Machine-learning estimates, not calculations

Task: estimate the ML-hybrid DFT (HSE06) result for Sᵢ diffusion in polar orthorhombic hafnium oxide (neutral charge state).
Answer: migration barrier 0.98 eV

Task: estimate the surrogate hybrid DFT (HSE06) result for diffusion of Ge-site Sn via Ge vacancies in diamond-cubic germanium (2+ charge state).
Answer: migration barrier 1.39 eV

Task: estimate the ML-predicted DFT (r2SCAN) result for diffusion of Zn-site Sn via Zn vacancies in zinc-blende ZnS (2- charge state).
Answer: migration barrier 1.67 eV

Task: estimate the ML-predicted hybrid DFT (HSE06) result for diffusion of Si-site Cr via Si vacancies in diamond-cubic silicon (3+ charge state).
Answer: migration barrier 1.91 eV

Task: estimate the ML-DFT (r2SCAN) result for Zrᵢ diffusion in zinc-blende boron arsenide (2+ charge state).
Answer: migration barrier 2.33 eV

Q: What does estimated DFT (r2SCAN) give for diffusion of C-site Y via C vacancies in rock-salt tantalum carbide?
A: The migration barrier is 4.13 eV.

Q: What does ML-estimated DFT (r2SCAN) give for Ruᵢ diffusion in zinc-blende ZnTe (2+ charge state)?
A: The migration barrier is 0.79 eV.

Task: estimate the estimated DFT (r2SCAN) result for diffusion of Ti-site Be via Ti vacancies in anatase titanium dioxide (6- charge state).
Answer: migration barrier 1.87 eV

Q: What does surrogate DFT (r2SCAN) give for Kᵢ diffusion in hexagonal boron nitride (1+ charge state)?
A: The migration barrier is 0.29 eV.

Q: What does ML-estimated DFT (r2SCAN) give for Brᵢ diffusion in rhombohedral lithium tantalate (1+ charge state)?
A: The migration barrier is 1.03 eV.

Task: estimate the ML-estimated DFT (r2SCAN) result for diffusion of Y-site Sr via Y vacancies in bixbyite yttrium oxide (4- charge state).
Answer: migration barrier 2.76 eV

Task: estimate the ML-predicted DFT (r2SCAN) result for Zrᵢ diffusion in cuprite cuprous oxide (4+ charge state).
Answer: migration barrier 0.99 eV

Q: What does ML-hybrid DFT (HSE06) give for Pᵢ diffusion in rhombohedral yttrium oxyfluoride (1+ charge state)?
A: The migration barrier is 1.15 eV.

Q: What does ML-predicted DFT (r2SCAN) give for Zrᵢ diffusion in zinc-blende ZnSe (2+ charge state)?
A: The migration barrier is 1.36 eV.

Task: estimate the surrogate DFT (r2SCAN) result for Coᵢ diffusion in tetragonal zirconia (neutral charge state).
Answer: migration barrier 1.38 eV

Task: estimate the ML-DFT (r2SCAN) result for diffusion of Si-site Cu via Si vacancies in 4H-silicon carbide (1- charge state).
Answer: migration barrier 3.77 eV

Q: What does estimated DFT (r2SCAN) give for Re migration by the vacancy mechanism in CoSi2 (Fm-3m) (fluorite-type, on Si's site, paired with a vacancy of Si)?
A: The migration barrier is 2.38 eV.

Q: What does ML-hybrid DFT (HSE06) give for Co migration by the interstitial mechanism in Al2O3 (R-3c) (corundum, charge 0)?
A: The migration barrier is 1.7 eV.

Task: estimate the estimated hybrid DFT (HSE06) result for Asᵢ diffusion in fluorite-type calcium fluoride (3+ charge state).
Answer: migration barrier 1.92 eV

Q: What does surrogate DFT (r2SCAN) give for Cuᵢ diffusion in rock-salt magnesium oxide (1- charge state)?
A: The migration barrier is 0.72 eV.

Q: What does ML-estimated DFT (r2SCAN) give for diffusion of La-site As via La vacancies in hexagonal lanthanum oxide (3- charge state)?
A: The migration barrier is 1.88 eV.

Task: estimate the surrogate DFT (r2SCAN) result for Clᵢ diffusion in zircon-type hafnium silicate (3+ charge state).
Answer: migration barrier 0.86 eV

Q: What does ML-predicted DFT (r2SCAN) give for Coᵢ diffusion in bixbyite scandium oxide (3+ charge state)?
A: The migration barrier is 2.06 eV.

Task: estimate the ML-hybrid DFT (HSE06) result for diffusion of N-site Te via N vacancies in wurtzite aluminum nitride (2+ charge state).
Answer: migration barrier 4.87 eV

Q: What does ML-DFT (r2SCAN) give for Sn migration by the interstitial mechanism in CdTe (F-43m) (zinc-blende, charge 0)?
A: The migration barrier is 0.7 eV.

Q: What does ML-predicted hybrid DFT (HSE06) give for diffusion of O-site I via O vacancies in zircon-type ZrSiO₄ (3+ charge state)?
A: The migration barrier is 3.22 eV.

Q: What does ML-DFT (r2SCAN) give for Brᵢ diffusion in rutile tin dioxide (1+ charge state)?
A: The migration barrier is 0.53 eV.

Task: estimate the surrogate DFT (r2SCAN) result for diffusion of As-site Ga via As vacancies in zinc-blende aluminum arsenide (1- charge state).
Answer: migration barrier 2.7 eV

Task: estimate the estimated DFT (r2SCAN) result for Hf migration by the interstitial mechanism in BeO (P63mc) (wurtzite, charge +4).
Answer: migration barrier 2.86 eV

Task: estimate the ML-hybrid DFT (HSE06) result for I migration by the interstitial mechanism in MoS2 (P63/mmc) (bulk 2H, charge +3).
Answer: migration barrier 1.25 eV